compound, space group, functional, formation energy from the elements [eV per atom]
tetragonal CaCu3Ga2, P4mm, ML-DFT (r2SCAN), -0.25